A fitted model's guesses for real and hypothetical materials (not first-principles results).

formula & symmetry & theory & result \\
\hline
(100)-oriented BGeNaO$_{4}$ surface & I$\bar{4}$ & an ML model of the study of adsorption in HSE06+D4 (starting from r2SCAN's structures) & energy of adsorption of CO from the D4-corrected HSE06 hybrid functional -0.6 eV \\
(211)-oriented Ni$_{30}$OsRh$_{9}$ surface & I4/m & ML-r²SCAN & r²SCAN ΔE$_{ads}$(F) -0.9 eV \\
(110)-oriented PtZn surface & Pm$\bar{3}$m & ML-RPBE & DFT-RPBE adsorption energy E$_{ads}$ of N 1.5 eV \\
(010)-oriented Al$_{2}$GeN$_{4}$Zn surface & Pna2$_{1}$ & ML-RPBE & DFT-RPBE adsorption energy E$_{ads}$ of H -0.5 eV \\
(111)-oriented face-centered cubic platinum surface & - & an ML model of the study of adsorption in HSE06 (starting from r2SCAN's structures) & HSE06 adsorption energy of OH 0.8 eV \\
(010)-oriented Ge$_{3}$InN$_{3}$ surface & P2$_{1}$/m & ML-r²SCAN & r²SCAN ΔE$_{ads}$(H) -0.4 eV \\
(11$\bar{2}$0)-oriented C$_{3}$Ca$_{2}$MnMo surface & R3m & ML-r²SCAN & DFT-r2SCAN CO adsorption energy -2.0 eV \\
(111)-oriented Ag$_{7}$As$_{6}$Mg$_{4}$ surface & Im$\bar{3}$m & ML-BEEF-vdW, on RPBE's structures & ΔE_COOH* (BEEF-vdW) -0.6 eV \\